Surrogate-model predictions

formula & theory & remark & work of separation [J/m²] \\
\hline
Ca$_{2}$SiO$_{4}$(010) (Pnma) with a HfZrO$_{4}$(10$\bar{2}$) (P2$_{1}$) [ferroelectric hafnia (210)] overlayer & surrogate r²SCAN+rVV10 & - & 2.5 \\
BiAlO$_{3}$(11$\bar{2}$0) (R3c) with a NbSe$_{3}$(10$\bar{1}$) (P2$_{1}$/m) overlayer & surrogate r²SCAN+rVV10 & this method failed a lab check: work of separation & 0.4 \\
YSe(100) (Fm$\bar{3}$m) with an YCo$_{5}$(0001) (P6/mmm) overlayer & surrogate r²SCAN+rVV10 & - & 2.5 \\
YSi(111)/Ni(111) interface & surrogate r²SCAN+rVV10 & this method has passed no lab check, and failed one on pairs that react & 3.4 \\
RbSmSe$_{2}$(10$\bar{1}$4) (R$\bar{3}$m) with a Mg(0001) (P6$_{3}$/mmc) overlayer & surrogate r²SCAN+rVV10 & this method failed a lab check: work of separation & 0.5 \\
Fm-3m Au(100) on Pm-3m ScAl3(110) & surrogate r²SCAN+rVV10 & - & 3.3 \\
LaCuOSe(102) (P4/nmm) with a TaP(001) (I4$_{1}$md) overlayer & surrogate r²SCAN+rVV10 & this method failed a lab check: work of separation & 2.2 \\
RbTmO$_{2}$(10$\bar{1}$1) (R$\bar{3}$m) with an YGa$_{2}$(10$\bar{1}$1) (P6/mmm) overlayer & surrogate r²SCAN+rVV10 & this method failed a lab check: work of separation & 0.7 \\